Approximate values: calculated results with some random noise added.

Estimated vacancy formation energy for vacancy-assisted diffusion of substitutional gold on molybdenum sites in bcc molybdenum (Im3̄m) (approximate DFT (r2SCAN)): about 2.79 eV.
Approximate DFT (r2SCAN) predicts the vacancy formation energy for vacancy-assisted diffusion of substitutional tungsten on titanium sites in hcp titanium (P6₃/mmc) to be about 2.44 eV.
According to approximate DFT (r2SCAN), the vacancy formation energy for Ga migration by the vacancy mechanism in W (Im-3m, bcc, on W's site, paired with a vacancy of W) equals about 3.8 eV.
If approximate DFT (r2SCAN) is used for Nb migration by the vacancy mechanism in Ti (P63/mmc, hcp, on Ti's site, paired with a vacancy of Ti), the resulting vacancy formation energy is 2.58 eV.
Using approximate DFT (r2SCAN), we find that the vacancy formation energy for vacancy-assisted diffusion of substitutional palladium on tungsten sites in bcc tungsten (Im3̄m) is 4.23 eV.
Approximate DFT (r2SCAN) vacancy formation energy for vacancy-assisted diffusion of substitutional tantalum on tungsten sites in bcc tungsten (Im3̄m): 4.1 eV.
Density functional theory with approximate DFT (r2SCAN) puts the vacancy formation energy for Mo migration by the vacancy mechanism in W (Im-3m, bcc, on W's site, paired with a vacancy of W) at about 3.93 eV.
With the approximate DFT (r2SCAN) functional, the vacancy formation energy for vacancy-assisted diffusion of substitutional niobium on copper sites in fcc copper (Fm3̄m) works out to 1.23 eV.
At the approximate DFT (r2SCAN) level, the vacancy formation energy for Cu migration by the vacancy mechanism in Mo (Im-3m, bcc, on Mo's site, paired with a vacancy of Mo) is 2.98 eV.
When vacancy-assisted diffusion of substitutional platinum on molybdenum sites in bcc molybdenum (Im3̄m) is treated with approximate DFT (r2SCAN), the vacancy formation energy is about 3.2 eV.
